Compound	Space group	Case	Functional	Remark	Result
monolayer MoSSe (Se side down) on Ir(111)	-	-	ML-r2SCAN+rVV10 with HSE06 band edges	this method failed a lab check	Schottky barrier height for electrons 1.02 eV
W2O11P2	Pnma, No. 62	Mo_W defect	ML-HSE06 hybrid DFT	further charges may be stable	trap level Et − Ev (+/0) 1.14 eV